Within ML-r²SCAN and r²SCAN+rVV10, SbICl6 (space group P-1, no. 2) is found to have a static dielectric constant of 7.
Sr5(VO4)3Br (space group P63/m, no. 176) was studied in ML-r2SCAN meta-GGA, where its static dielectric constant equals 11.
Within ML-r²SCANh, Ba6Y2Al4O15 (space group C2, no. 5) is found to have a static dielectric constant of 19.
PdNb2O6 (space group Pmna, no. 53) was studied in ML-r2SCAN meta-GGA, where its static dielectric constant equals 33.
Within ML-r²SCAN and r²SCAN+rVV10, Sr5As3H (space group P63/mcm, no. 193) is found to have a static dielectric constant of 27.
AgCuSb2Se4 (space group P21/m, no. 11) was studied in ML-r²SCANh, where its static dielectric constant equals 50.
Within ML-PBE0, CsNbO3 (space group P-421c, no. 114) is found to have a static dielectric constant of 14.
Within ML-r2SCAN meta-GGA, Ba3YRhO6 (space group R-3c, no. 167) is found to have a static dielectric constant of 15.
RaCaF4 (space group Cmc21, no. 36) was studied in ML-r²SCAN and r²SCAN+rVV10, where its static dielectric constant equals 9.
LiZn3InS5 (space group P1, no. 1) was studied in ML-r²SCAN+rVV10, where its static dielectric constant equals 8.
Ba16Ta7V8WO48 (space group I4/mmm, no. 139) was studied in ML-r²SCAN+U and HSE06, where its static dielectric constant equals 29.
Y18MgMo5O36 (space group P3, no. 143) was studied in ML-r²SCAN+U and HSE06, where its static dielectric constant equals 15.
Within ML-r2SCAN meta-GGA, Rb2BaMo2O8 (space group R-3m) is found to have a static dielectric constant of 10.
Within ML-r2SCAN meta-GGA, TiNb(AsO4)3 (space group R3c, no. 161) is found to have a static dielectric constant of 15.
InAlCrF6 (space group C2) was studied in ML-r²SCAN+U and HSE06, where its static dielectric constant equals 11.
Within ML-r²SCAN and r²SCAN+rVV10, MgAl2Si2O8 (space group P-1, no. 2) is found to have a static dielectric constant of 5.5.
Within ML-r2SCAN meta-GGA, Lu2W2O7 (space group P43212, no. 96) is found to have a static dielectric constant of 22.
Within ML-r²SCAN+U and HSE06, NiFe2O4 (space group Cm) is found to have a static dielectric constant of 14.
Within ML-r²SCAN+U and HSE06, BaNi2MoO6 (space group Immm, no. 71) is found to have a static dielectric constant of 15.
Within ML-HSE06 hybrid DFT, Sr3WO6 (space group P21/c, no. 14) is found to have a static dielectric constant of 22.
Within ML-r2SCAN meta-GGA, Ba5Na10As2P3H5O20 (space group P-1, no. 2) is found to have a static dielectric constant of 10.
Bi2Sn2Se5 (space group P-3m1, no. 164) was studied in ML-r²SCAN and r²SCAN+rVV10, where its static dielectric constant equals 156.
Within ML-HSE06 hybrid DFT, SiSnO3 (space group Pbam, no. 55) is found to have a static dielectric constant of 13.
Within ML-HSE06 hybrid DFT, Sr5Ga6O14 (space group P21/c, no. 14) is found to have a static dielectric constant of 11.
Within ML-HSEsol, Tl2TeBr6 (space group I4/m) is found to have a static dielectric constant of 20.
Within ML-r²SCAN and r²SCAN+rVV10, Sr2SiSe2S2 (space group P21/m, no. 11) is found to have a static dielectric constant of 12.
V4Co5Sb5 (space group R-3m, no. 166) was studied in ML-r2SCAN meta-GGA, where its static dielectric constant equals 39.
SrFeNbO6 (space group P21212) was studied in ML-r²SCAN+U and HSE06, where its static dielectric constant equals 23.
Within ML-r²SCANh, HfTaN3 (space group R3c) is found to have a static dielectric constant of 57.
NaGaSe2 (space group I4/mcm) was studied in ML-r²SCAN and r²SCAN+rVV10, where its static dielectric constant equals 14.
Within ML-r²SCANh, 1:2 ordered perovskite Ba3ZnTa2O9 is found to have a static dielectric constant of 36.
Y2CuF8 (space group C2/m) was studied in ML-r²SCAN+U and HSE06, where its static dielectric constant equals 8.